compound  space group  theory  C33 [GPa]
MgCrMo2Rh2O8  Cm, #8  ML-r2SCAN+U  283